# A fitted model's guesses for possibly hypothetical materials (not first-principles results)

At the ML-r²SCAN with HSE06 band edges level, Mo on the vanadium site (Mo_V) in BVO (Pbcn, #60) (in the growth that favours it most) (remark: further charges may be stable) shows a defect formation enthalpy with the Fermi energy at midgap of -0.93 eV.
According to ML-r²SCAN with HSE06 band edges, Cl on Te's site in Cu2HgSiTe2S2 (C2) (in the growth that favours it most) (remark: further charges may be stable) has a defect formation enthalpy with the Fermi energy at midgap of 0.71 eV.
At the ML-r²SCAN with HSE06 band edges level, N on the Te site (N_Te) in Cs4PtTe (P4/mmm, #123) (in the growth that favours it most) (remark: further charges may be stable) shows a defect formation enthalpy with the Fermi energy at midgap of 2.73 eV.
According to ML-r²SCAN+rVV10 with HSE06 band edges, Al on Sn's site in SrSn3S4 (Pm) (in the growth that favours it most) (remark: further charges may be stable) has a defect formation enthalpy with the Fermi energy at midgap of 1.41 eV.
According to ML-r²SCAN with HSE06 band edges, an O interstitial defect (O_i) in CdSbS2Cl (Pnma, #62) (in the growth that favours it most) (remark: further charges may be stable) has a defect formation enthalpy with the Fermi energy at midgap of 1.51 eV.
According to ML-r²SCAN+rVV10 with HSE06 band edges, Tm on the Cd site (Tm_Cd) in Na2CdBr4 (I4/mmm, #139) (in the growth that favours it most) (remark: further charges may be stable) has a defect formation enthalpy with the Fermi energy at midgap of -0.26 eV.
According to ML-r²SCAN with HSE06 band edges, Ho on Na's site in KNa2P3O9 (P-1) (in the growth that favours it most) (remark: further charges may be stable) has a defect formation enthalpy with the Fermi energy at midgap of 1.51 eV.
According to an ML model of the study of a defect (r²SCAN+rVV10, against HSE06's band edges), Fe on the Ga site (Fe_Ga) in Ga2SbAs (P-4m2, #115) (remark: further charges may be stable) has a formation energy of the defect with the Fermi level at mid-gap, under growth conditions that favour it of 1.14 eV.
According to an ML model of the study of a defect (r²SCAN+rVV10, against HSE06's band edges), interstitial H in Cu2CdGeTe2Se2 (C2) (remark: further charges may be stable) has a formation energy of the defect with the Fermi level at mid-gap, under growth conditions that favour it of 1.67 eV.
At the ML-r²SCAN with HSE06 band edges level, Ca vacancy in CaGe4Se9 (C2) (in the growth that favours it most) (remark: further charges may be stable) shows a defect formation enthalpy with the Fermi energy at midgap of 0.76 eV.
According to ML-r²SCAN+rVV10 with HSE06 band edges, antisite Zn on the Mg sublattice (Zn_Mg) in MgZnSe2 (Pmn2_1, #31) (in the growth that favours it most) (remark: further charges may be stable) has a defect formation enthalpy with the Fermi energy at midgap of -0.04 eV.
At the ML-r²SCAN with HSE06 band edges level, O on the As site (O_As) in Ga4As3P (P-43m, #215) (in the growth that favours it most) (remark: further charges may be stable) shows a defect formation enthalpy with the Fermi energy at midgap of 2.39 eV.
At the ML model of the study of a defect (r²SCAN+rVV10, against HSE06's band edges) level, a H interstitial defect (H_i) in CuCrHfS4 (P2_1/m, #11) (remark: further charges may be stable) shows a formation energy of the defect with the Fermi level at mid-gap, under growth conditions that favour it of 1.36 eV.
According to an ML model of the study of a defect (r²SCAN+rVV10, against HSE06's band edges, with one trapped carrier's self-interaction removed), N on the As site (N_As) in LiMgAs (F-43m, #216) (remark: further charges may be stable) has a formation energy of the defect with the Fermi level at mid-gap, under growth conditions that favour it of 1.70 eV.
At the ML model of the study of a defect (r²SCAN, against HSE06's band edges) level, a Cu interstitial defect (Cu_i) in Zn4Ga3Al5O16 (P2, #3) (remark: further charges may be stable) shows a formation energy of the defect with the Fermi level at mid-gap, under growth conditions that favour it of 3.28 eV.
At the ML-r²SCAN+rVV10 with HSE06 band edges level, a Be vacancy (V_Be) in Zn2Be3Te5 (C2, #5) (in the growth that favours it most) (remark: further charges may be stable) shows a defect formation enthalpy with the Fermi energy at midgap of -0.09 eV.